Estimates from a network trained on simulations for real and hypothetical materials:

amorphous Si₀.₇₆Ta₀.₁₅Al₀.₀₅B₀.₀₄O₂.₀₃ | ML-r2SCAN+rVV10 (remark: a learned potential made the glass) | ΔE_form -2.96 eV/atom
amorphous Mg₀.₄₆Cu₀.₃₁Zr₀.₂₃ | ML-r²SCAN (remark: a learned potential made the glass) | ΔE_form 0.02 eV/atom